All values below are estimates from a machine-learned model of what the named method would give, not calculations or measurements. Some random noise has been added.

The best-site segregation energy (interface minus semiconductor interior) for a substitutional Bi atom at the Ge (001) face beneath a layer of V (remark: an idealized interface), according to surrogate r²SCAN, is -1.2 eV.
For a system consisting of zinc blende-type SiC (110) covered first with 10.7 atoms/nm² of H and then with Au (111) (remark: not checked against measurements), the surrogate r²SCAN work of separation (relaxed, with the impurity staying on whichever surface gives the lower energy) is about 0.1 J m-2.
Here the Eb for neutral defects (> 0 is attractive) for a substitutional S atom complexed with a Ni interstitial defect in diamond cubic Si is given by surrogate HSE06 as 0.88 eV.
For a system consisting of a vacant site bordered by one N in substitutional positions in diamond cubic Si (Fd3̄m) with an extra C atom between lattice sites attached (remark: all defects neutral), the surrogate HSE06 binding energy of the added interstitial is 5.1 eV.
Property: capture energy (drop in energy on adding one neutral interstitial to the neutral cluster); system: a monovacancy with four Si substituted in its first shell in diamond-cubic Ge (No. 227) with an extra S atom between lattice sites attached; surrogate HSE06 value: about 3.7 eV.
According to surrogate r²SCAN, the energy of segregation (dopant at the optimal interface site minus dopant in the semiconductor) for a substitutional N atom at the TiPt₃ (relaxed from COD 1539263)/Si (110) interface (remark: an idealized interface) equals -2.7 eV.
The entry for a pair made of substitutional hydrogen on the sulfur site and a cobalt interstitial defect in 2H-WS₂ (P6₃/mmc, hexagonal) records the surrogate HSE06 association energy for neutral defects (isolated defects minus complex) as about 0.5 eV.
The surrogate r²SCAN functional places the relaxed interfacial work of separation for the NiAl (110)/MoSi₂ (001) stack with 0.70 ML of H between the layers (remark: not checked against measurements) at 1.1 J m-2.
